Estimates for ideal, clean interfaces

1. CuAu3(110) grown on WTe2(001): ML-estimated r²SCAN+rVV10 work of separation per unit area 1 J/m²